| Formula | Space group | Case | Method | Remark | Result |
|---|---|---|---|---|---|
| Hf₃RhGa₃Si₂ | P6̄2m | - | ML-r²SCAN | - | energy of formation -0.6 eV/atom |
| Li₄PbPtO₆ | C2 | - | ML-r²SCAN | - | mean lattice thermal conductivity with one isotope of each element at 300 K by the Boltzmann equation in r2SCAN 2.3 W/(m K) |
| SrCa2As2O8 | R-3 | (0001) surface, from the bulk band edges | ML-HSE | - | ionization energy 6.2 eV |
| C2H14N2O6P2 | P21/c | - | ML-r2SCAN+rVV10 | - | energy of formation -0.9 eV/atom |
| Y₃Hf₃Si₆Ag₂Ge₄ | Fdd2 | - | ML-r²SCAN | - | bulk modulus 107 GPa |
| Sc₂IrGa₈ | P4/mmm | - | ML-r²SCAN | - | plasma frequency 5.1 eV |
| Ba₂GaGeN (001) | P2₁/m | - | ML-r²SCAN | - | ionization energy 1.8 eV |
| Ti₁₀Al₆C | P3̄1m | neutral carbon vacancy, carbon chemical potential at its upper limit | ML-r²SCAN | - | defect formation energy 2.4 eV |
| Fe(110)/BaO-ended BaSnO₃(001) interface | - | - | ML-r2SCAN+rVV10 with HSE06 band edges | - | electron barrier -0.6 eV |
| AgMg(110) on NaTaO3(120) (orthorhombic perovskite structure) | - | - | ML-r2SCAN+rVV10 with HSE06 band edges | - | electron barrier -0.1 eV |
| Cr₇Te₈ | C2/m | - | ML-r²SCAN | - | bulk modulus 54 GPa |
| MnTi₂N₄ | Fd3̄m | - | ML-r²SCAN | - | bulk modulus 231 GPa |
| ScPd₂ | Pnma | palladium vacancy migration, path: the easiest | ML-r2SCAN on a learned potential's paths | - | migration barrier 0.8 eV |
| Ba₆Cd₃Si₄Ge₂O₂₁ | P1̄ | - | ML-r2SCAN+rVV10 | - | bulk modulus 85 GPa |
| Y₂WO₄ | P1 | - | ML-HSE | - | energy of formation -3.0 eV/atom |
| Y (yttrium) | Im3̄m | (310) surface | ML-RPBE | - | adsorption energy of COOH by RPBE -2.8 eV |
| non-crystalline CoTaTiP (atomic ratio Co:Ta:Ti:P = 34:22:17:27) | - | - | ML-r²SCAN | a learned potential made the glass | formation energy -0.6 eV/atom |
| Pb₂RhS | Cmcm | - | ML-r2SCAN+rVV10 | - | estimated band gap 0.0 eV |
| P2₁/m TiS₃(001)/I4̄2d CdGeAs₂(100) | - | - | ML-r2SCAN+rVV10 | this method failed a lab check | work of separation 0.3 J/m² |
| RhBi₃ | P4₂/mnm | - | ML-HSE | - | estimated band gap 0.0 eV |
| Sr9ScGaFe2Pd6O22 | P-3m1 | - | ML-r²SCAN | - | static permittivity 20 |
| BaAu₂Ge₂ (001) | P4/nmm | - | ML-r²SCAN | - | work function 4.1 eV |
| BaZnS2 | P-4m2 | Li on Zn's site | ML-r2SCAN with HSE06 band edges | further charges may be stable | transition level above valence band (0/-1) 0.4 eV |
| RhNi (010) | Cmcm | - | an ML model of the study of adsorption in HSE06+D4 (starting from r2SCAN's structures) | - | adsorption energy of O by HSE06+D4 0.2 eV |